Rough figures, taken from calculations and perturbed at random

Within approximate HSE06, Al on Zr's site next to F on O's site in monoclinic ZrO2 in P21/c is found to have a neutral complex dissociation energy of 4.87 eV.
Si substituting for Al with a vacancy left by a missing O atom as its nearest neighbour in α-Al2O3 was studied in approximate HSE06 (remark: Si_Al–v_O(-3) can rearrange into a lower defect; Si_Al–v_O can rearrange into a lower defect; some electrons of Si_Al(-3) may be the host's own), where its stabilization energy of the pair in Si_Al(-3) + v_O(0) → Si_Al–v_O(-3) equals 2.96 eV.
The first-neighbour pair formed by Zn substituting for Al and the V_Al defect in wurtzite AlN in P63mc was studied in approximate HSE06 (remark: Zn_Al–v_Al(-4) may not be converged; Zn_Al–v_Al can rearrange into a lower defect; v_Al can rearrange into a lower defect), where its stabilization energy of the pair in Zn_Al(-1) + v_Al(-3) → Zn_Al–v_Al(-4) equals -1.02 eV.
Substitutional F on the O site in the first coordination shell of the Al-on-Si substitution in orthorhombic Si2N2O was studied in approximate HSE06, where its binding energy at E_F = mid-gap equals 1.43 eV.
Within approximate HSE06, Si substituting for Sc with one Si atom in place of a host Sc atom as its nearest neighbour in cubic Sc2O3 in Ia-3 is found to have a binding energy (attraction positive) for Si_Sc(+1) + Si_Sc(+1) + h⁺ → Si_Sc–Si_Sc(+3) of 0.62 eV.
Within approximate HSE06, the first-neighbour pair formed by a single Mg atom replacing Hf and Ti on the Hf sublattice in Hf0.5Zr0.5O2 in hafnia's polar orthorhombic form, with Hf and Zr in alternate (001) planes (remark: the host may rearrange around Mg_Hf(0)) is found to have a neutral complex dissociation energy of 0.27 eV.
C on O's site next to interstitial H in bixbyite In2O3 was studied in approximate HSE06, where its binding energy when E_F lies at the conduction band's bottom equals 0.82 eV.
The Mg-on-Ga substitution and one H atom in an interstitial position on neighbouring sites in β-Ga2O3 was studied in approximate HSE06, where its fixed-charge binding energy for Mg_Ga(0) + H_i(+1) → Mg_Ga–H_i(+1) equals 0.22 eV.
Within approximate HSE06, In substituting for Sn in the first coordination shell of the Zn_Sn substitutional defect in rutile SnO2 is found to have a fixed-charge binding energy (q = -2) of 0.25 eV.
Within approximate HSE06, N occupying one P site as a nearest neighbour of substitutional N on the P site in cubic GaP is found to have a neutral binding energy of 0.06 eV.
Within approximate HSE06, a nearest-neighbor pair of Sc in place of one Si atom and an Al atom occupying a Si site in 4H-SiC in P63mc is found to have a binding energy (positive if they attract) (Al_Si(-1) + Sc_Si(-1) → Al_Si–Sc_Si(-2)) of -0.77 eV.
A Hf_In substitution paired with Mg in place of one Zn atom in crystalline InGaZnO4, with Ga and Zn ordered in rows was studied in approximate HSE06, where its binding energy in the neutral charge state equals -0.09 eV.
Ti occupying one Mg site as a nearest neighbour of interstitial H in rock-salt MgO was studied in approximate HSE06, where its binding energy (positive if they attract) (Ti_Mg(+1) + H_i(-1) → Ti_Mg–H_i(0)) equals 1.64 eV.
Within approximate HSE06, an interstitial N atom adjacent to the H interstitial in hexagonal GaN is found to have a complex binding energy with E_F at the valence band's top of -0.35 eV.
Within approximate HSE06, the first-neighbour pair formed by the O_Se substitutional defect and an interstitial H atom in 2H-WSe2 is found to have a binding energy (positive if they attract) (O_Se(0) + H_i(0) → O_Se–H_i(0)) of 0.07 eV.
Within approximate HSE06, the nearest-neighbour configuration of the S-on-C substitution and a single As atom replacing C in C in Fd-3m (remark: As_C–S_C(+3) may not be converged) is found to have a charge-conserving binding energy for As_C(+1) + S_C(+2) → As_C–S_C(+3) of -3.83 eV.
Within approximate HSE06, La on Ca's site next to Na on Ca's site in cubic CaF2 (remark: the host may rearrange around La_Ca–Na_Ca(-2); the host may rearrange around La_Ca(-1)) is found to have an association energy for La_Ca(-1) + Na_Ca(-1) → La_Ca–Na_Ca(-2) of -0.23 eV.
Within approximate HSE06, the nearest-neighbour pair of Zn at a site normally held by Ga and one B atom in place of a host Ga atom in zinc-blende GaAs is found to have a charge-neutral pair binding energy of 0.33 eV.
C substituting for O beside a C atom occupying an O site in monoclinic HfO2 was studied in approximate HSE06 (remark: C_O–C_O(+8) may not be converged; the host may rearrange around C_O–C_O(+8); the host may rearrange around C_O(+6); C_O(+6) may not be converged; a level of C_O–C_O may be missing), where its binding energy (positive if they attract) (Fermi level at the host's own trapped hole's level) equals -10.06 eV.